Within ML-r²SCAN+rVV10, amorphous (SnO2)0.798(Ga2O3)0.093(ZnO)0.109 (remark: a learned potential made the glass) is found to have a Young's modulus of 127 GPa.
Within ML-r²SCAN+rVV10, amorphous Fe41H59 (at.%, density 3.299 g/cm³) (remark: a learned potential made the glass) is found to have a Young's modulus of 426 GPa.
amorphous Sb30P24Se46 (at.%) was studied in ML-r²SCAN+rVV10 (remark: a learned potential made the glass), where its Young's modulus equals 21 GPa.
amorphous Sc53H47 at 2.467 g/cm³ was studied in ML-r²SCAN+rVV10 (remark: a learned potential made the glass), where its Young's modulus equals 109 GPa.
amorphous Al0.62Si0.23B0.15O0.69N0.61 was studied in ML-r²SCAN+rVV10 (remark: a learned potential made the glass), where its Young's modulus equals 174 GPa.
amorphous As65Sn21Hf14 oxide was studied in ML-r²SCAN+rVV10 (remark: a learned potential made the glass), where its Young's modulus equals 65 GPa.
Within ML-r²SCAN+rVV10, amorphous Ge14Sb9Se77 (at.%) (remark: a learned potential made the glass) is found to have a Young's modulus of 14 GPa.
amorphous SiO2–B2O3 (98.5 mol% SiO2, 1.5 mol% B2O3) was studied in ML-r²SCAN+rVV10 (remark: a learned potential made the glass), where its Young's modulus equals 65 GPa.
amorphous In2O3–ZnO–SnO2 (37.9 mol% In2O3, 37.2 mol% ZnO, 24.8 mol% SnO2) was studied in ML-r²SCAN+rVV10 (remark: a learned potential made the glass), where its Young's modulus equals 109 GPa.
Within ML-r²SCAN+rVV10, amorphous Sn73In20Ga7 oxide (remark: a learned potential made the glass) is found to have a Young's modulus of 125 GPa.
amorphous Ga14Ge8Te48Se30 (at.%) was studied in ML-r²SCAN+rVV10 (remark: a learned potential made the glass), where its Young's modulus equals 21 GPa.
Within ML-r²SCAN+rVV10, amorphous Bi67C33 (at.%, density 2.153 g/cm³) (remark: a learned potential made the glass) is found to have a Young's modulus of 45 GPa.